Machine-learned estimates follow: all values approximate what the named method would give, and none is a calculation or measurement. Some random noise has been added.

The segregation energy (energy change on moving the dopant from inside the semiconductor to its most stable interface site) for one Cl atom in an interstitial position at the buried interface of Er5Si3-covered Si(001) (remark: an idealized interface), according to ML-predicted r2SCAN, is -6.1 eV.
System: interstitial Na at the interface that Si(001) forms with amorphous Lu0.8Ti0.2O1.6 (remark: an idealized interface; a learned potential made the glass); functional: ML-predicted r2SCAN; dopant segregation energy: -2.43 eV.
When Zn at a site normally held by Si sitting between the Gd5Si3 film and the Si(111) surface (remark: an idealized interface) is treated with ML-predicted r2SCAN, the interface segregation energy is about -1.50 eV.
What does ML-predicted r2SCAN give for the interfacial dopant segregation energy of a single N interstitial at the plane of contact between alpha-FeSi2 and SiGe(001) (remark: an idealized interface)? about -1.4 eV.
In ML-predicted r2SCAN, the interfacial segregation energy (energy at the preferred interface site, taking the semiconductor interior as zero) associated with a single N atom replacing Ge where Pt2Ge meets Ge(111) (remark: an idealized interface) is -0.64 eV.
Method: ML-predicted r2SCAN; property: segregation energy (dopant energy at the best interface site minus that inside the semiconductor); structure: substitutional Si on the Ge site sitting between the HfAl3 film and the Ge(110) surface (remark: an idealized interface); value: 0.2 eV.
In this work, the dopant segregation energy for a single Nb interstitial sitting between the AuCu (relaxed from COD 9004223) film and the Si(001) surface (remark: an idealized interface) at the ML-predicted r2SCAN level is -0.8 eV.
Here the solute segregation energy (energy with the dopant at its preferred interface site less that with it in the semiconductor) for the Ge_Si substitutional defect located at the Si(110)/Ta3Au boundary (remark: an idealized interface) is given by ML-predicted r2SCAN as 0.34 eV.
In ML-predicted r2SCAN, the dopant segregation energy associated with an extra Ru atom between lattice sites at the interface that Si(110) forms with Mo3Ge (A15) (remark: an idealized interface) is -2.17 eV.
ML-predicted r2SCAN interface segregation energy (referenced to the dopant inside the semiconductor, negative if the best interface site attracts it) for the S_i defect at the interface of YZn3 on Si(110) (remark: an idealized interface): -3.03 eV.
Our ML-predicted r2SCAN estimate of the segregation energy (dopant energy at the best interface site minus that inside the semiconductor) for N on a host lattice site at the SiGe(001) face beneath a layer of amorphous Hf0.7Al0.3O1.59N0.18 (remark: an idealized interface; a learned potential made the glass) is -1.48 eV.
In the ML-predicted r2SCAN description of Li at an interstitial site in the interfacial region of Pt2Sn3/Si(110) (remark: an idealized interface), the interfacial dopant segregation energy is -1.05 eV.
Within ML-predicted r2SCAN, the segregation energy (final minus initial energy as the dopant leaves the semiconductor interior for the best interface site) for one Pd atom in an interstitial position at the interface of Si(110) with an overlayer of Re (remark: an idealized interface) comes to about -1.6 eV.
What does ML-predicted r2SCAN give for the dopant segregation energy of substitutional N at the boundary between Si(001) and a film of La3In (remark: an idealized interface)? -3.6 eV.
In the case of substitutional Al on the Si site sitting between the amorphous Al2Hf2O7 film and the Si(001) surface (remark: an idealized interface; a learned potential made the glass), the dopant segregation energy (positive if the dopant prefers the semiconductor interior to every interface site) from ML-predicted r2SCAN is -1.2 eV.
If you need the dopant segregation energy (positive if the dopant prefers the semiconductor interior to every interface site) for the Zn interstitial at the junction of ScGa2 and Si(001) (remark: an idealized interface), ML-predicted r2SCAN gives -2.1 eV.
